Surrogate-model predictions for real and hypothetical materials (not simulated directly).

Calculations on NbP [Pnma] with ML-DFT (r2SCAN) yield a phonon-limited resistivity at 300 K of 34.4 μΩ cm.